Properties predicted by machine learning for possibly hypothetical materials (not calculations)

Compound; Symmetry; Functional; Reflectance at a wavelength of 650 nm [%]
Ca5Ge2 (calcium germanide); Ibam; ML-r2SCAN; 47